Estimates from a network trained on simulations for known or invented materials (not first-principles results)

In1 Ir1 O4(111̄) surface (P1̄)
functional: ML-DFT (r2SCAN)
ionization potential: 5.86 eV